Machine-learning estimates, not calculations

Within ML-estimated r²SCAN+rVV10, MnAs (10-10)/LaS (100) is found to have a work of separation of 1.18 J/m².
Within ML-estimated r²SCAN+rVV10, CoGe (001)/InP (100) (remark: this method failed a lab check: work of separation) is found to have a work of separation of 2.41 J/m².
BaSiO$_3$ (001)/LiI (111) was studied in ML-estimated r²SCAN+rVV10, where its work of separation equals 0.71 J/m².
Within ML-estimated r²SCAN+rVV10, Pm-3m LaSn3(110) on P63/mmc Co(0001) is found to have a work of separation of 2.44 J/m².
Within ML-estimated r²SCAN+rVV10, C40-type TaSi$_2$ (0001) with a Ru (0001) overlayer (remark: this method has passed no lab check, and failed one on pairs that react) is found to have a work of separation of 4.97 J/m².
La$_3$TaO$_7$ (110)/Ge (111) was studied in ML-estimated r²SCAN+rVV10, where its work of separation equals 1.48 J/m².
Within ML-estimated r²SCAN+rVV10, GaSb (110)/tetragonal GeO$_2$ (110) is found to have a work of separation of 0.87 J/m².
P63/mmc Cr2AlC(0001) on I4/mmm Pt2Si(100) was studied in ML-estimated r²SCAN+rVV10, where its work of separation equals 4.36 J/m².
Sn (101)/SrTl (110) was studied in ML-estimated r²SCAN+rVV10, where its work of separation equals 1.31 J/m².
TiRe (100)/SiC (110) [F-43m] was studied in ML-estimated r²SCAN+rVV10 (remark: this method failed a lab check: work of separation), where its work of separation equals 5.1 J/m².
CoPt (001)/Ag$_2$BaS$_2$ (10-11) was studied in ML-estimated r²SCAN+rVV10 (remark: this method failed a lab check: work of separation), where its work of separation equals 1.78 J/m².
hexagonal CdS (10-10)/SrZn$_2$P$_2$ (0001) was studied in ML-estimated r²SCAN+rVV10, where its work of separation equals 0.95 J/m².
Within ML-estimated r²SCAN+rVV10, Cu$_3$Sn (001)/TaMoN (001) is found to have a work of separation of 1.28 J/m².
MgB$_2$ (10-11)/LaGa$_2$ (10-12) was studied in ML-estimated r²SCAN+rVV10, where its work of separation equals 1.79 J/m².
LaPd$_3$ (111)/LaB$_6$ (111) was studied in ML-estimated r²SCAN+rVV10, where its work of separation equals 2.83 J/m².
TlCl (100)/Ba$_2$ZrO$_4$ (001) was studied in ML-estimated r²SCAN+rVV10, where its work of separation equals 0.35 J/m².
Within ML-estimated r²SCAN+rVV10, Ru$_5$Si$_3$ (100)/B$_{13}$C$_2$ (01-12) is found to have a work of separation of 4.7 J/m².
Within ML-estimated r²SCAN+rVV10, WSi$_2$ (101)/Cu (110) is found to have a work of separation of 3.22 J/m².
W$_5$Si$_3$ (110)/SiO$_2$ (110) [I-42d] was studied in ML-estimated r²SCAN+rVV10 (remark: this method failed a lab check: work of separation), where its work of separation equals 2.06 J/m².
Within ML-estimated r²SCAN+rVV10, Fd-3m LaPt2(110) on Cmcm NbB(001) is found to have a work of separation of 3.71 J/m².
TiTc (111)/TeO$_2$ (110) was studied in ML-estimated r²SCAN+rVV10 (remark: this method failed a lab check: work of separation), where its work of separation equals 4.72 J/m².
TbZn (110)/Nb$_3$S$_4$ (10-10) was studied in ML-estimated r²SCAN+rVV10, where its work of separation equals 2.35 J/m².
IrO$_2$ (100)/MgCu$_2$ (111) was studied in ML-estimated r²SCAN+rVV10, where its work of separation equals 4.37 J/m².
YZn (100)/Ru (10-11) was studied in ML-estimated r²SCAN+rVV10, where its work of separation equals 4.02 J/m².
Ag (111)/Ge$_2$ON$_2$ (100) was studied in ML-estimated r²SCAN+rVV10 (remark: this method failed a lab check: work of separation), where its work of separation equals 2.1 J/m².
Within ML-estimated r²SCAN+rVV10, MgCu$_2$ (110)/Ni$_2$Si (100) is found to have a work of separation of 3.64 J/m².
HfS$_2$ (0001)/Sc$_2$O$_2$S (0001) was studied in ML-estimated r²SCAN+rVV10, where its work of separation equals 0.45 J/m².
Within ML-estimated r²SCAN+rVV10, Cu$_{15}$Si$_4$ (100)/Mo$_3$Al$_2$C (100) is found to have a work of separation of 3.65 J/m².
Within ML-estimated r²SCAN+rVV10, LuRh$_2$ (111)/B$_6$O (0001) (remark: this method failed a lab check: work of separation) is found to have a work of separation of 4.53 J/m².
Pd (100)/CuMnAs (001) was studied in ML-estimated r²SCAN+rVV10, where its work of separation equals 4.53 J/m².
Within ML-estimated r²SCAN+rVV10, NbIr$_3$ (110)/Pt (110) is found to have a work of separation of 6.74 J/m².
YNi$_2$ (111)/Pt (111) was studied in ML-estimated r²SCAN+rVV10, where its work of separation equals 4.41 J/m².